Surrogate-model predictions

* monoclinic zirconia, Be-Ta pair (BeZr–TaZr): ML-estimated HSE06 (remark: shallow levels aren't counted) trap level Et − Ev (+/-) 1.23 eV
* monoclinic ordered Hf₀.₅Zr₀.₅O₂ in Pc, Y-O pair (Y_{Zr}–Oᵢ), ordered arrangement of the alloy atoms: ML-predicted HSE06 (remark: shallow levels aren't counted) trap level Et − Ev (-/3-) 2.4 eV
* bixbyite indium oxide in Ia3̄, C-Ni pair (C_{O}–Niᵢ): surrogate HSE06 (remark: shallow levels aren't counted) trap level Et − Ev (2+/0) 2.43 eV
* monoclinic hafnium oxide, B-In pair (BHf–InHf): ML-estimated HSE06 (remark: shallow levels aren't counted) trap level Et − Ev (+/0) 0.63 eV
* MgO (magnesium oxide), Hf-Zr pair (HfMg–ZrMg): ML-estimated HSE06 (remark: shallow levels aren't counted) trap level Et − Ev (+/0) 5.69 eV
* GaAs (gallium arsenide), F-S pair (FAs–SAs): estimated HSE06 (remark: shallow levels aren't counted) trap level Et − Ev (3+/+) 0.33 eV
* alpha-quartz silica, Sn-Be pair (Sn_{Si}–Beᵢ): ML-predicted HSE06 (remark: shallow levels aren't counted) trap level Et − Ev (2+/+) 3.23 eV
* hexagonal lanthanum oxide, Ga-Zr pair (GaLa–ZrLa): ML-estimated HSE06 (remark: shallow levels aren't counted) trap level Et − Ev (2+/+) 0.35 eV